These calculated values have been blurred a little, so none is exact

Within approximate HSE06, Hf on Al's site next to interstitial H in wurtzite AlN (space group P63mc) (remark: at or just beyond a band edge in HSE06) is found to have a charge-state transition level (-2/-1) referenced to the VBM of 5.86 eV.

Va_C-mediated In_C diffusion in diamond-cubic carbon (q = +1) was studied in approximate r2SCAN (remark: At the highest saddle the closed shell isn't the lowest electronic state), where its three-dimensional migration energy equals 11.2 eV.

The Si-vacancy pair (SiSc–VO) in bixbyite scandium(III) oxide was studied in approximate HSE06, where its charge-state transition level (-3/-1) referenced to the VBM equals 5.39 eV.

Mg on Hf's site next to Sc on Hf's site in monoclinic HfO2 (space group P21/c) was studied in approximate HSE06 (remark: the host may rearrange around Mg_Hf–Sc_Hf(+2); the host may rearrange around Mg_Hf(+1); the host may rearrange around Sc_Hf(+1)), where its association energy (isolated defects minus complex) for (Mg_Hf-Sc_Hf)•• formed from Mg_Hf• + Sc_Hf• equals 0.79 eV.

Cl on O's site next to a vacancy of O in monoclinic ZrO2 (space group P21/c) was studied in approximate HSE06, where its charge-state transition level (0/+1) referenced to the VBM equals 4.71 eV.

Within approximate HSE06, the Sr-Zr pair (SrLa–ZrLa) in hexagonal lanthanum(III) oxide (space group P-3m1, trigonal) (remark: the host may rearrange around Sr_La–Zr_La(+1)) is found to have a charge-state transition level (0/+1) referenced to the VBM of 1.11 eV.

Migration of the Sb interstitial in gallium mononitride (q = +3) was studied in approximate r2SCAN (remark: In r2SCAN another form that isn't compact lies up to 0.1 eV below the one that the barrier counts from), where its energy barrier for migration within the (0 0 1) plane equals 2.06 eV.

Within approximate HSE06, migration of the As interstitial in rutile tin(IV) oxide (q = +3) (remark: r2SCAN's barrier changed by -0.36 eV from the smaller supercell to the larger, so it may not be converged in the cell's size) is found to have a three-dimensional migration energy of 1.72 eV.

Within approximate r2SCAN, Ga migration by the interstitial mechanism in BN (space group F-43m) (zinc-blende, charge +1) is found to have a three-dimensional migration energy of 5.33 eV.

Within approximate HSE06, N on O's site next to N on O's site in cubic Y2O3 (space group Ia-3) is found to have a charge-state transition level (-2/+1) referenced to the VBM of 3.02 eV.

Within approximate HSE06, the Li-N pair (LiMg–NO) in magnesium monoxide is found to have an association energy (isolated defects minus complex) for neutral defects of 2.04 eV.

The Ca-Ge pair (CaAl–GeAl) in sapphire (aluminium oxide) was studied in approximate HSE06 (remark: some electrons of Ca_Al–Ge_Al(-3) may be the host's own), where its association energy (isolated defects minus complex) for (Ca_Al-Ge_Al)′′′ formed from Ca_Al′ + Ge_Al′′ equals -0.55 eV.

Within approximate HSE06, the vacancy-F pair (Va_Si–F_i) in elemental silicon is found to have an association energy (isolated defects minus complex) for (Va_Si-F_i)× formed from Va_Si′ + F_i• of 2.63 eV.

Within approximate HSE06, the N-vacancy pair (NO–VSn) in tetragonal tin(II) oxide is found to have an association energy (isolated defects minus complex) for neutral defects of -0.43 eV.

The Zn-vacancy pair (ZnCu–VO) in cuprite dicopper oxide was studied in approximate HSE06, where its association energy (isolated defects minus complex) for (Zn_Cu-Va_O)• formed from Zn_Cu• + Va_O× equals -0.22 eV.

Within approximate HSE06, the Mg-Zn pair (MgIn–ZnIn) in bixbyite indium sesquioxide (space group Ia-3, cubic) is found to have an association energy (isolated defects minus complex) for (Mg_In-Zn_In)× formed from Mg_In× + Zn_In× of 1.59 eV.

The Hf-vacancy pair (HfIn–VZn) in indium gallium zinc oxide (space group P2/m, monoclinic) (an ordered alloy) was studied in approximate HSE06 (remark: the host may rearrange around Hf_In–v_Zn(+1); the host may rearrange around v_Zn(0)), where its association energy (isolated defects minus complex) for (Hf_In-Va_Zn)• formed from Hf_In• + Va_Zn× equals 0.44 eV.

Within approximate HSE06, migration of the Co interstitial in bulk 2H-molybdenum(IV) sulfide (q = +1, unpaired electrons: 2) is found to have an energy barrier for migration within the (0 0 1) plane of 0.22 eV.

Within approximate HSE06, the C-C pair (C_i–C_i) in 4H-carborundum is found to have an association energy (isolated defects minus complex) for neutral defects of 5.3 eV.

B on Si's site next to Hf on Si's site in α-quartz SiO2 (space group P3221) was studied in approximate HSE06, where its charge-state transition level (-1/0) referenced to the VBM equals 2.03 eV.

Migration of the Ga interstitial in zinc monoxide (q = +3) was studied in approximate r2SCAN (remark: In r2SCAN a form with the displaced host atom further from the guest, or the host further rearranged, lies up to 0.3 eV below the lowest compact form), where its energy barrier for migration within the (0 0 1) plane equals 1.2 eV.

Within approximate HSE06, the Ge-P pair (GeSi–PSi) in β-trisilicon tetranitride is found to have an association energy (isolated defects minus complex) for neutral defects of 0.3 eV.

Interstitial H next to interstitial O in diamond-cubic Ge (space group Fd-3m) was studied in approximate HSE06, where its association energy (isolated defects minus complex) for (H_i-O_i)• formed from H_i• + O_i× equals 1.36 eV.

The La-Ta pair (LaHf–TaHf) in ordered Hf0.5Zr0.5O2 (space group Pc, monoclinic) (an ordered alloy) was studied in approximate HSE06 (remark: some electrons of La_Hf–Ta_Hf(-5) may be the host's own; La_Hf–Ta_Hf(-5) may not be converged; some electrons of Ta_Hf(-4) may be the host's own), where its association energy (isolated defects minus complex) for n-type limit, EF = Ec equals -0.03 eV.